{"formula": "YCeNa2Te4", "sg": "P2/m", "xc": "ML-r2SCAN+rVV10 shifted to the HSE06 gap", "photon energy at which the direct absorption coefficient reaches 10 μm⁻¹ [eV]": 3.85}
{"formula": "Cu2RhFe2Y2B4", "sg": "Fmmm", "xc": "ML-DFT-r2SCAN", "D_calc [g/cm3]": 7.00}
{"formula": "IrPt", "sg": "P4/nmm", "xc": "ML-DFT-r2SCAN", "imaginary part of the dielectric constant at a wavelength of 633 nm": 30.0}
{"formula": "Gd2Ni2O5", "sg": "Pbam", "case": "at 300 K", "xc": "ML-r2SCAN+U", "percent of heat-carrying phonon scattering due to four-phonon processes": 9.2}